Machine-learning estimates, not calculations

With estimated r2SCAN+rVV10, we obtain for Co2MnSi(110) deposited on Bi(01-12) a work of separation (WoS) of 1.75 J/m^2.
Calculations on SrGa4(101) deposited on MgGeAs2(100) with estimated r2SCAN+rVV10 (remark: this method failed a lab check: work of separation) yield a work of separation (WoS) of 1.38 J/m^2.
With estimated r2SCAN+rVV10, we obtain for P-6m2 TaN(11-20) on P63/mmc Ho(10-10) a work of separation (WoS) of 3.41 J/m^2.
Calculations on Pt(110) deposited on Y3Ge5(001) with estimated r2SCAN+rVV10 yield a work of separation (WoS) of 4.3 J/m^2.
With estimated r2SCAN+rVV10, we obtain for I4/mmm La2BiO2(103) on Fm-3m Co(111) a work of separation (WoS) of 1.77 J/m^2.
Calculations on LaPd3(111) deposited on Ru(0001) with estimated r2SCAN+rVV10 yield a work of separation (WoS) of 3.32 J/m^2.
With estimated r2SCAN+rVV10, we obtain for Ni2Ge(100) deposited on NiGe(101) a work of separation (WoS) of 2.79 J/m^2.
Calculations on LaRu2(111) deposited on V8N(100) with estimated r2SCAN+rVV10 yield a work of separation (WoS) of 3.41 J/m^2.
Calculations on La(001) deposited on scheelite-structured HfGeO4(001) with estimated r2SCAN+rVV10 (remark: this method failed a lab check: a work of adhesion's change between two substrates) yield an interfacial cleavage energy of 2.9 J/m^2.
Calculations on TaN(11-20) (P-62m) deposited on NbRh3(100) with estimated r2SCAN+rVV10 yield a work of separation (WoS) of 3.7 J/m^2.
With estimated r2SCAN+rVV10, we obtain for R-3m Bi(0001) on F-43m AlAs(111)B (remark: this method failed a lab check: work of separation) a work of separation (WoS) of 0.61 J/m^2.
Calculations on TiRu(110) deposited on ZrSi(111) with estimated r2SCAN+rVV10 yield a work of separation (WoS) of 3.7 J/m^2.